A fitted model's guesses for possibly hypothetical materials.

ML-r2SCAN+rVV10 run on orthorhombic HfSi2 (010) on top of monoclinic NbSb2 (20-1) finished: work function difference (film minus the substrate) = -0.92 eV
ML-r2SCAN+rVV10 run on tetragonal In (101) on top of cubic Ta (111) finished: work function difference (film minus the substrate) = 0.08 eV
ML-r2SCAN+rVV10 run on Pm-3m TiTc(110) on I4/mmm SrGa4(112) finished: work function difference (film minus the substrate) = 0.72 eV
ML-r2SCAN+rVV10 run on cubic Pt (110) on top of cubic V3Sb (100) finished: work function difference (film minus the substrate) = 1.86 eV
ML-r2SCAN+rVV10 run on hexagonal Ru (0001) on top of cubic Au (111) finished: work function difference (film minus the substrate) = -0.17 eV
ML-r2SCAN+rVV10 run on cubic Al (100) on top of tetragonal Ta2B (211), lattice match 2 finished: work function difference (film minus the substrate) = -0.33 eV
ML-r2SCAN+rVV10 run on orthorhombic TiSi (001) on top of cubic Nb (100), lattice match 3 finished: work function difference (film minus the substrate) = 0.28 eV
ML-r2SCAN+rVV10 run on cubic PdCu3 (100) on top of tetragonal W5Si3 (100), lattice match 3 finished: work function difference (film minus the substrate) = 0.36 eV
ML-r2SCAN+rVV10 run on cubic Li (100) on top of hexagonal Ti3SiC2 (10-12), lattice match 3 finished: work function difference (film minus the substrate) = -1.31 eV
ML-r2SCAN+rVV10 run on cubic Au (111) on top of cubic CoGa (110) finished: work function difference (film minus the substrate) = 0.22 eV
ML-r2SCAN+rVV10 run on orthorhombic Hf3AlN (010) on top of cubic Cu (111) finished: work function difference (film minus the substrate) = -0.57 eV
ML-r2SCAN+rVV10 run on cubic Au (111) on top of cubic Al (100) finished: work function difference (film minus the substrate) = 0.94 eV